Surrogate-model predictions for known or invented materials:

## film of Fd$\bar{3}$m LiGa(100) on R$\bar{3}$c Al$_2$O$_3$(0001)
ML-r²SCAN+rVV10 results
minimum distance across the interface d$_{min}$: 1.95 Å

## CeLa$_4$AcH$_{11}$ in Pm
ML-r²SCAN results
net magnetization: 0.001 μ_B/atom

## CrSrO$_3$ in Pnma
ML-r²SCAN+U and PBEsol+U results
optical refractive index: 3.01

## Al2InFe2B2AsO12 in R-3
ML-r²SCAN+U results
average phonon frequency ⟨ω⟩: 482 cm^-1